Machine-learning estimates, not calculations

When tin disulfide (0001) deposited on ScNiBi(110) is calculated with surrogate r2SCAN+rVV10, the work of separation is 0.98 J/m².